Machine-learning estimates, not calculations

With surrogate r2SCAN+rVV10, we obtain for a film of I4/mmm SrO2(001) on I-42d CaGeN2(001) an ideal work of separation of 0.7 J m-2. Calculations on P4/mmm TiAl(101) on Pnma LaInO3(110) with surrogate r2SCAN+rVV10 (remark: this method failed a lab check: work of separation) yield an ideal work of separation of 2.8 J m-2. Calculations on a film of Fm-3m InTe(100) on C2/m SrBi2O4(100) with surrogate r2SCAN+rVV10 (remark: this method failed a lab check: work of separation) yield an ideal work of separation of 0.3 J m-2. With surrogate r2SCAN+rVV10, we obtain for a film of P6/mmm CoSn(20-21) on P4/mmm FePt(101) an ideal work of separation of 3.1 J m-2. With surrogate r2SCAN+rVV10, we obtain for a film of I4/m Zr5Te4(110) on Fm-3m Au(111) an ideal work of separation of 1.5 J m-2. With surrogate r2SCAN+rVV10, we obtain for a film of Fm-3m Co(110) on Pnma PtGe(001) an ideal work of separation of 3.1 J m-2. Calculations on a film of Fm-3m Co2MnGe(111) on Fm-3m Rh(100) with surrogate r2SCAN+rVV10 yield an ideal work of separation of 5 J m-2. Calculations on a film of R-3m Sr3V2O8(01-12) on Fm-3m MgS(100) with surrogate r2SCAN+rVV10 yield an ideal work of separation of 0.8 J m-2. Calculations on a film of Fm-3m HoTe(100) on Fm-3m TiN(100) with surrogate r2SCAN+rVV10 yield an ideal work of separation of 1 J m-2. With surrogate r2SCAN+rVV10, we obtain for a film of P6/mmm TiB2(0001) on P-43m Cu3TaS4(110) (remark: this method failed a lab check: work of separation) an ideal work of separation of 2.8 J m-2. Calculations on a film of Pm-3m FeRh(110) on Fmmm Cs2P3(111) with surrogate r2SCAN+rVV10 (remark: this method failed a lab check: work of separation) yield an ideal work of separation of 1.1 J m-2. Calculations on P42/mnm CoGa3(001) on Fm-3m NbC(100) with surrogate r2SCAN+rVV10 yield an ideal work of separation of 2.3 J m-2. With surrogate r2SCAN+rVV10, we obtain for a film of Pnma Co2Si(001) on P-6m2 TaN(11-20) an ideal work of separation of 3.7 J m-2. Calculations on a film of Fm-3m HfN(100) on Pna21 MgSiN2(100) with surrogate r2SCAN+rVV10 (remark: this method failed a lab check: work of separation) yield an ideal work of separation of 2.2 J m-2. With surrogate r2SCAN+rVV10, we obtain for a film of Pnma NdRhO3(100) on R3c BiFeO3(11-20) an ideal work of separation of 3 J m-2. Calculations on a film of P3121 IrGe4(0001) on P6/mmm ScB2(0001) with surrogate r2SCAN+rVV10 yield an ideal work of separation of 3.6 J m-2.